# A fitted model's guesses

Formula  Method  Remark  Refractive index at 633 nm
amorphous Si58B20Al11Mg11 oxide  ML-r2SCAN with HSE06's shift  a learned potential made the glass; this method failed a lab check  1.498
Hf0.48Al0.32Ge0.2O1.84 glass  ML-r2SCAN with HSE06's shift  a learned potential made the glass; this method failed a lab check  1.915
aluminum lanthanum silicon oxynitride glass (Al0.69La0.19Si0.12O1.022N0.359)  ML-r2SCAN with HSE06's shift  a learned potential made the glass; this method failed a lab check  1.872
amorphous Ir78Nb13Al9 oxide  ML-r2SCAN with HSE06's shift  a learned potential made the glass; this method failed a lab check  2.175
amorphous Zr80Ta20 oxide  ML-r2SCAN with HSE06's shift  a learned potential made the glass; this method failed a lab check  2.196
Al0.51B0.2K0.17Zr0.12O1.39 glass  ML-r2SCAN with HSE06's shift  a learned potential made the glass; this method failed a lab check  1.625
amorphous S74Zn18Li8 oxide  ML-r2SCAN with HSE06's shift  a learned potential made the glass; this method failed a lab check  1.610
zirconium hafnium tantalum oxynitride glass (Zr0.44Hf0.43Ta0.13O0.826N0.826)  ML-r2SCAN with HSE06's shift  a learned potential made the glass; this method failed a lab check  2.556
silicon aluminum oxynitride glass (Si0.88Al0.12O1.459N0.32)  ML-r2SCAN with HSE06's shift  a learned potential made the glass; this method failed a lab check  1.584
amorphous Sb64Zr36 oxynitride with 26% N  ML-r2SCAN with HSE06's shift  a learned potential made the glass; this method failed a lab check  2.325
amorphous Si80Te13P7 oxide  ML-r2SCAN with HSE06's shift  a learned potential made the glass; this method failed a lab check  1.564
K0.45Ga0.34Zn0.21O0.95 glass  ML-r2SCAN with HSE06's shift  a learned potential made the glass; this method failed a lab check  1.774
a-Si17.2La9.1Y6.2Al4O63.4  ML-r2SCAN with HSE06's shift  a learned potential made the glass; this method failed a lab check  1.755
Ta0.84Hf0.09Al0.07O2.39 glass  ML-r2SCAN with HSE06's shift  a learned potential made the glass; this method failed a lab check  2.071
a-Bi31.3La6.7Ge1.6O60.3  ML-r2SCAN with HSE06's shift  a learned potential made the glass; this method failed a lab check  2.289
Al0.47Ba0.31Hf0.22O1.46 glass  ML-r2SCAN with HSE06's shift  a learned potential made the glass; this method failed a lab check  1.786
Ti0.49Ta0.4Bi0.11O2.15 glass  ML-r2SCAN with HSE06's shift  a learned potential made the glass; this method failed a lab check  2.288
Ti0.89Hf0.11Ox glass  ML-r2SCAN with HSE06's shift  a learned potential made the glass; this method failed a lab check  2.408
Mg0.71Hf0.25Sn0.04O1.29 glass  ML-r2SCAN with HSE06's shift  a learned potential made the glass; this method failed a lab check  1.841
amorphous Ti58W20Si11Nb11 oxide  ML-r2SCAN with HSE06's shift  a learned potential made the glass; this method failed a lab check  2.140
amorphous Bi42Ta31P21Ga6 oxide  ML-r2SCAN with HSE06's shift  a learned potential made the glass; this method failed a lab check  2.095
amorphous Ti57Zr43 oxide  ML-r2SCAN with HSE06's shift  a learned potential made the glass; this method failed a lab check  2.327
B0.37Zn0.3Hf0.19Ga0.14O1.45 glass  ML-r2SCAN with HSE06's shift  a learned potential made the glass; this method failed a lab check  1.818
Si0.71Ti0.29Ox glass  ML-r2SCAN with HSE06's shift  a learned potential made the glass; this method failed a lab check  1.652